Estimated by a model fitted to DFT

Formula	Functional	Remark	Work of separation [J/m²]
I4/mcm Nb5Si3(101) on a R-3m B13C2(0001) substrate	ML-estimated r2SCAN+rVV10	-	4.2
LiYF4(101) with a Ca(001) overlayer	ML-estimated r2SCAN+rVV10	this method failed a lab check: a work of adhesion's change between two substrates	0.6